monolayer MoSe2 on In(001) by ML-r2SCAN+rVV10 -> work of adhesion W$_{adh}$ for rigid separation 0.41 J m-2
orthorhombic Sm$_{2}$BiO$_{2}$(131) surface (Cmce, No. 64) by ML-r2SCAN+rVV10 -> E$_{surf}$ 1.05 J m-2